# Neural-network predictions (not calculations)

Crystal & Symmetry & Case & Functional & Remark & Result \\
\hline
triclinic GaAg2Bi5Sb2O15 & No. 2 & - & ML-r2SCAN & - & CBM effective mass 0.96 m_e \\
orthorhombic PrIrAu2 & No. 63 & - & ML-r2SCAN & 4f levels left out & predicted Eg 0.00 eV \\
TiRu(100) on top of Rb2Te(110), lattice match 2 & - & - & ML-r2SCAN+rVV10 with HSE06 band edges & this method failed a lab check & φBn 0.44 eV \\
rhombohedral Ca6Nb2W5Au3 & No. 166 & - & ML-r2SCAN & - & intraband plasma frequency 2.83 eV \\
orthorhombic Zn2GaSb3 & No. 63 & - & ML-optB86b-vdW & - & predicted Eg 0.00 eV \\
Na2CoSiS4 & I-42m & Na migration by the interstitial mechanism, charge: 1, path: the easiest & ML-HSE06 on a learned potential's paths & - & activation barrier for hopping 0.17 eV \\
orthorhombic Y2NiZn2 & No. 63 & - & ML-PBEsol & - & shear modulus μ 26.6 GPa \\
tetragonal GdMg3Pd15W2(111) surface & No. 83 & - & ML-r2SCAN & - & surface formation energy 1.80 J m-2 \\
orthorhombic KNb3O8(010) surface & No. 63 & from the bulk band edges & ML-HSE06 & - & VBM depth below vacuum 6.65 eV \\
interface between CuZn(110) and C49-structured TiSi2(001) & - & - & ML-r2SCAN+rVV10 & this method failed a lab check & W_sep 2.65 J m-2 \\
monoclinic AlInGe2Te5 & No. 13 & I on the Te site & ML-HSE06 & further charges may be stable & (+1/0) defect level above the top of the valence band 0.84 eV \\
Ca3Al on amorphous Al2O3 with 2 O/nm² between them & - & - & ML-r2SCAN & a learned potential made the glass; this method failed a lab check & effective gate work function φm,eff 3.19 eV \\